These calculated values have been blurred a little, so none is exact

approximate r²SCAN gives vacancy-mediated nitrogen diffusion on the selenium sublattice in bulk 2H-WSe₂ in #194 (1+ charge state) an E_mig within the (0 0 1) plane of 3.54 eV. approximate r²SCAN predicts that titanium diffusing interstitially in rutile SnO₂ in #136 (3+ charge state, unpaired electrons: 1) (remark: At the lowest form or the saddle a carrier is only weakly bound, and spreads over much of the supercell) has a migration barrier along [0 0 1] of 0.89 eV. approximate r²SCAN predicts that vanadium diffusing interstitially in fluorite-type CaF₂ in #225 (3+ charge state, unpaired electrons: 2) (remark: r2SCAN's barrier changed by -0.44 eV from the smaller supercell to the larger, so it may not be converged in the cell's size) has a 3D migration barrier of 2.61 eV. approximate HSE06 gives argon diffusing interstitially in zinc-blende GaP in #216 (neutral charge state) a 3D migration barrier of 0.96 eV. approximate HSE06 gives tantalum diffusing interstitially in bixbyite In₂O₃ in #206 (5+ charge state) (remark: In r2SCAN a form with the displaced host atom further from the guest, or the host further rearranged, lies up to 1.2 eV below the lowest compact form) a 3D migration barrier of 0.95 eV. approximate r²SCAN predicts that F migration by the interstitial mechanism in Ru in P63/mmc (hcp) has a migration barrier along [0 0 1] of 0.53 eV. approximate r²SCAN predicts that magnesium diffusing interstitially in diamond-cubic C in #227 (2+ charge state) has a 3D migration barrier of 2.37 eV. approximate r²SCAN gives carbon diffusing interstitially in garnet Y₃Al₅O₁₂ in #230 (4+ charge state) a 3D migration barrier of 1.69 eV. approximate HSE06 predicts that bromine diffusing interstitially in zircon-type ZrSiO₄ in #141 (1- charge state) (remark: In r2SCAN a form with the displaced host atom further from the guest, or the host further rearranged, lies up to 1.1 eV below the lowest compact form) has a migration barrier along [0 0 1] of 0.36 eV. approximate HSE06 gives copper diffusing interstitially in 3C-SiC in #216 (1+ charge state) a 3D migration barrier of 1 eV. approximate r²SCAN predicts that copper diffusing interstitially in anatase TiO₂ in #141 (1+ charge state) has a 3D migration barrier of 0.88 eV. approximate r²SCAN predicts that molybdenum diffusing interstitially in zinc-blende BN in #216 (2+ charge state) has a 3D migration barrier of 2.46 eV. approximate r²SCAN predicts that vacancy-mediated sulfur diffusion on the arsenic sublattice in zinc-blende GaAs in #216 (2- charge state) has a 3D migration barrier of 3.22 eV. approximate r²SCAN gives Ga migration by the interstitial mechanism in Sc2O3 in Ia-3 (bixbyite, charge +1) a 3D migration barrier of 1.16 eV. approximate r²SCAN predicts that phosphorus diffusing interstitially in wurtzite ZnO in #186 (3+ charge state) (remark: In r2SCAN a form with the displaced host atom further from the guest, or the host further rearranged, lies up to 0.3 eV below the lowest compact form; At the lowest form or the saddle a carrier is only weakly bound, and spreads over much of the supercell) has an E_mig within the (0 0 1) plane of 1.46 eV. approximate r²SCAN gives vanadium diffusing interstitially in bixbyite Y₂O₃ in #206 (2+ charge state, unpaired electrons: 3) a 3D migration barrier of 2.29 eV.